Surrogate-model predictions

crystal; theory; remark; interfacial work of separation [J/m^2]
P63/mmc Ti2InN(0001) on Fd-3m YRh2(100); ML-r2SCAN+rVV10; -; 4.2
I4/mmm VNi3(112) on Pm-3m NdB6(111); ML-r2SCAN+rVV10; -; 3.2
R-3m Bi(0001)/F-43m ZnSe(111)A; ML-r2SCAN+rVV10; this method failed a lab check: work of separation; 0.4
P4/mmm MnIr(112) on Fd-3m LaRh2(100); ML-r2SCAN+rVV10; -; 3.8
I4/m Nb₅Se₄(100)/I4/mmm Y₂BiO₂(101); ML-r2SCAN+rVV10; -; 0.4
P6₃/mmc Sr(0001)/P-3m1 NiTe₂(0001); ML-r2SCAN+rVV10; -; 1.5
P6₃/mmc Zn(0001)/Fm-3m Ag(100); ML-r2SCAN+rVV10; -; 1.8
Fm-3m SnTe(100)/Fm-3m LiCl(100); ML-r2SCAN+rVV10; -; 0.2
P4₂/nmc ZrO₂(001)/F-43m CuCl(110); ML-r2SCAN+rVV10; -; 0.9
P6₃/mmc TaS₂(0001)/P2₁3 RhSi(111); ML-r2SCAN+rVV10; -; 1.6
P6/mmm FeSn(0001) on P312 SrGeTeO6(11-20); ML-r2SCAN+rVV10; this method failed a lab check: work of separation; 2.5
Al(111) on IrO2(101) (rutile structure); ML-r2SCAN+rVV10; this method has passed no lab check, and failed one on pairs that react; 4.2